ML estimates

## Sc5Si3 on Si(001), with segregated Be
ML-r2SCAN results
interfacial energy γ: 0.8 J/m²

## Rb2PaPu2S6 (C2/m)
ML-r2SCAN+rVV10 results
mh*: 25 m0